| Crystal | Method | Remark | Density [g/cm³] |
|---|---|---|---|
| amorphous aluminum lanthanum oxynitride (Al₀.₉₂La₀.₀₈O₁.₂₈₆N₀.₁₄₃) | ML-r²SCAN+rVV10 | a learned potential made the glass | 3.5 |
| amorphous In₀.₅₅Al₀.₃₆Ti₀.₀₉O₁.₅₅ | ML-r²SCAN+rVV10 | a learned potential made the glass | 5.4 |
| glassy Hf18.8Al10.3Ta5.1O65.8 | ML-r²SCAN+rVV10 | a learned potential made the glass | 7.8 |
| amorphous Pt80Si20 oxynitride with 39% N | ML-r²SCAN+rVV10 | a learned potential made the glass | 8.3 |